At the ML-r2SCAN+U level, Ag₃GaNb₄O₁₄ (P1) shows a C33 of 243 GPa. At the ML-r2SCAN+rVV10 level, C₈H₂₂Br₄N₂Ca (P2₁/c) shows a C33 of 23 GPa. At the ML-r2SCAN level, Sr2Sc3BiP3 (P21/m) shows a C33 of 88 GPa. According to ML-r2SCAN, CaPd6Sn6 (Immm) has a C33 of 194 GPa. At the ML-r2SCAN level, Mg₃HfN₄ (Pmmm) shows a C33 of 320 GPa. According to ML-r2SCAN, LaBiGe₂Si (I4mm) has a C33 of 91 GPa. According to ML-r2SCAN, NiRu₂Ir₉ (P4/mmm) has a C33 of 580 GPa. According to ML-r2SCAN, LaAu₃F₁₂ (R3̄c) has a C33 of 52 GPa. At the ML-r2SCAN level, Hf₄CoSi₂B₇Os₂ (Immm) shows a C33 of 477 GPa. At the ML-r2SCAN level, Y3MgInPdC (Cmmm) shows a C33 of 150 GPa. According to ML-r2SCAN, Re₂Si (P6₃/mmc) has a C33 of 556 GPa. According to ML-r2SCAN+rVV10, (C₆H₁₀N₂)I₂ (P1̄) has a C33 of 26 GPa.